Machine-learning estimates, not calculations

compound	theory	remark	ideal work of separation [J/m²]
LaZn5(11-21) on Al(110)	estimated r2SCAN+rVV10	-	1.94
P63/mmc Mg(10-10) on P4/nmm CaHI(001)	estimated r2SCAN+rVV10	this method failed a lab check: work of separation	0.18
SiC(100) [F-43m] on CuScS2(11-20)	estimated r2SCAN+rVV10	-	2.8
Hf2S(0001) on W2C(010)	estimated r2SCAN+rVV10	-	5.21
Na(100) on Ti3AlC2(0001)	estimated r2SCAN+rVV10	-	1.21
GdTaO4(001) on NdGaO3(001)	estimated r2SCAN+rVV10	-	2.12
Im-3m V(110) on P-43m Cu3VS4(110)	estimated r2SCAN+rVV10	this method failed a lab check: work of separation	3.26
Be(10-10) on IrO2(101)	estimated r2SCAN+rVV10	-	4.31
ScAlN2(010) [wurtzite (10-10)] on KMgF3(110)	estimated r2SCAN+rVV10	-	1.11
Gd2BiO2(103) on Pt(110)	estimated r2SCAN+rVV10	-	2.84
Ti8C5(0001) on BaCO3(001)	estimated r2SCAN+rVV10	this method failed a lab check: work of separation	1.2
LaGa2(0001) on LaNi2(100)	estimated r2SCAN+rVV10	-	2.76
Fd-3m ZrMo2(111) on P63/mmc Hf(0001)	estimated r2SCAN+rVV10	-	5.72
Nb5Te4(110) on NdGa2(0001)	estimated r2SCAN+rVV10	-	1.58
YPt3(100) on Co2FeAl(100)	estimated r2SCAN+rVV10	-	5.44
YNi2(100) on NbAu2(11-20)	estimated r2SCAN+rVV10	-	3.58
NbRh3(100) on TiIr3(100)	estimated r2SCAN+rVV10	-	7.38
P63/mmc Zn(0001) on P42/mnm MgH2(101)	estimated r2SCAN+rVV10	this method failed a lab check: work of separation	0.79
BaS(100) on Cu2HgSiTe4(001)	estimated r2SCAN+rVV10	-	0.69
I4/mmm In(101) on P-3m1 Pr2O3(0001)	estimated r2SCAN+rVV10	this method failed a lab check: work of separation	0.75
hexagonal Co(0001) on Ru4Si3(010)	estimated r2SCAN+rVV10	-	4.38
VIr3(100) on Co2AlSi2(01-11)	estimated r2SCAN+rVV10	-	5.55
VIr3(110) on CaZnF4(001)	estimated r2SCAN+rVV10	this method failed a lab check: work of separation	1.29
NaBr(110) on AlInAs2(112) [zincblende (110)]	estimated r2SCAN+rVV10	-	0.66